Machine-learning estimates, not calculations

{"formula": "film of TiO(201) on SrCuAs(10-10)", "xc": "estimated r²SCAN+rVV10", "remark": "this method failed a lab check: work of separation", "work of separation W_sep [J/m2]": 1.55}
{"formula": "P-421c Pd4S(001) on Fm-3m LaTe(100)", "xc": "estimated r²SCAN+rVV10", "work of separation W_sep [J/m2]": 2.63}
{"formula": "film of LaRu2(111) on Ni3Si(111)", "xc": "estimated r²SCAN+rVV10", "work of separation W_sep [J/m2]": 2.86}
{"formula": "Cmmm BiTi8O7(010) on Fd-3m SrPd2(100)", "xc": "estimated r²SCAN+rVV10", "work of separation W_sep [J/m2]": 1.94}
{"formula": "film of Ti2AlC(0001) on Ti5Se4(110)", "xc": "estimated r²SCAN+rVV10", "work of separation W_sep [J/m2]": 2.57}
{"formula": "Fm-3m LaS(100) on Fm-3m Pt(100)", "xc": "estimated r²SCAN+rVV10", "work of separation W_sep [J/m2]": 3.27}
{"formula": "film of PtCoO2(0001) on Pd3Sn(110)", "xc": "estimated r²SCAN+rVV10", "work of separation W_sep [J/m2]": 4.14}
{"formula": "film of LiGa(111) on MgB2(10-11)", "xc": "estimated r²SCAN+rVV10", "work of separation W_sep [J/m2]": 1.37}
{"formula": "film of SiTe2(0001) on trigonal La2O3(0001)", "xc": "estimated r²SCAN+rVV10", "remark": "this method failed a lab check: work of separation", "work of separation W_sep [J/m2]": 0.52}
{"formula": "film of TaP(103) on ScNi2(110)", "xc": "estimated r²SCAN+rVV10", "work of separation W_sep [J/m2]": 3.61}
{"formula": "film of Ni3Si(100) on InNbO4(11-1)", "xc": "estimated r²SCAN+rVV10", "remark": "this method failed a lab check: work of separation", "work of separation W_sep [J/m2]": 1.98}
{"formula": "film of LaVO4(001) on SrZrN2(10-14)", "xc": "estimated r²SCAN+rVV10", "work of separation W_sep [J/m2]": 1.07}
{"formula": "TiAl(101) on a ZnWO4(010) (wolframite structure) substrate", "xc": "estimated r²SCAN+rVV10", "remark": "this method failed a lab check: a work of adhesion's change between two substrates", "work of separation W_sep [J/m2]": 2}
{"formula": "film of PtSe2(0001) on Sb2Te3(0001)", "xc": "estimated r²SCAN+rVV10", "remark": "this method failed a lab check: work of separation", "work of separation W_sep [J/m2]": 0.31}
{"formula": "film of Fe(110) on MnBi(10-10)", "xc": "estimated r²SCAN+rVV10", "work of separation W_sep [J/m2]": 2.46}
{"formula": "film of HoN(100) on SiC2N4(100)", "xc": "estimated r²SCAN+rVV10", "work of separation W_sep [J/m2]": 0.94}
{"formula": "film of Sc2C(0001) on SrNbO3(010)", "xc": "estimated r²SCAN+rVV10", "work of separation W_sep [J/m2]": 2.22}
{"formula": "film of PtS2(0001) on ZnSnSb2(101)", "xc": "estimated r²SCAN+rVV10", "work of separation W_sep [J/m2]": 0.4}
{"formula": "film of LiPb(10-11) on Nb2C(100)", "xc": "estimated r²SCAN+rVV10", "work of separation W_sep [J/m2]": 2.5}
{"formula": "Im-3m Fe(110) on Fm-3m ThSe(100)", "xc": "estimated r²SCAN+rVV10", "work of separation W_sep [J/m2]": 2.55}
{"formula": "P-421c Pd4S(100) on P63/mmc NiSb(10-10)", "xc": "estimated r²SCAN+rVV10", "work of separation W_sep [J/m2]": 2.78}
{"formula": "film of Hf3Ge2(110) on Ba3W2O9(01-12)", "xc": "estimated r²SCAN+rVV10", "remark": "this method failed a lab check: work of separation", "work of separation W_sep [J/m2]": 1.66}
{"formula": "film of TaNi2(001) on hexagonal C(0001)", "xc": "estimated r²SCAN+rVV10", "work of separation W_sep [J/m2]": 0.96}
{"formula": "film of Mo3Te4(01-12) on SiO2(001) [I-42d]", "xc": "estimated r²SCAN+rVV10", "remark": "this method failed a lab check: work of separation", "work of separation W_sep [J/m2]": 0.67}